- Au$_{2}$La$_{6}$Zn in C2/m: ML-r2SCAN meta-GGA Debye temperature 151 K
- AlLa$_{2}$Se$_{5}$ in Pmc2$_{1}$: ML-r²SCAN+rVV10 Debye temperature 259 K
- IrNi$_{2}$Ta in I-4m2: ML-r2SCAN meta-GGA Debye temperature 379 K
- F$_{12}$Ga$_{2}$KLiRb$_{4}$ in R-3m: ML-r2SCAN meta-GGA Debye temperature 291 K
- Ir$_{2}$MgTi$_{2}$ in I4/mmm: ML-r2SCAN meta-GGA Debye temperature 292 K
- Li$_{2}$SnO$_{3}$ (lithium metastannate) in Cmcm: ML-r2SCAN meta-GGA Debye temperature 496 K
- Ca4TaAg3 in Pmm2: ML-r2SCAN meta-GGA Debye temperature 210 K
- TmRh3B in Pm-3m: ML-r2SCAN meta-GGA Debye temperature 405 K
- CaTa2Mg3 in P4/mmm: ML-r2SCAN meta-GGA Debye temperature 286 K
- Mg$_{2}$O$_{6}$OsTl in C2/c: ML-r²SCAN+U Debye temperature 385 K
- LaPt$_{2}$Rh in P-4c2: ML-r2SCAN meta-GGA Debye temperature 256 K
- Ag$_{3}$Au$_{6}$Bi$_{8}$In$_{6}$ in I4/mmm: ML-r2SCAN meta-GGA Debye temperature 126 K
- AgGa$_{2}$La$_{9}$Pd$_{9}$ in C2/m: ML-r2SCAN meta-GGA Debye temperature 174 K
- Ir$_{2}$NbTa$_{5}$ in P-4m2: ML-r2SCAN meta-GGA Debye temperature 361 K
- BrF$_{2}$RbTl$_{2}$ in P2$_{1}$/m: ML-r²SCAN+rVV10 Debye temperature 118 K
- Ba$_{2}$CaSb$_{2}$ in P-3m1: ML-r²SCAN+rVV10 Debye temperature 165 K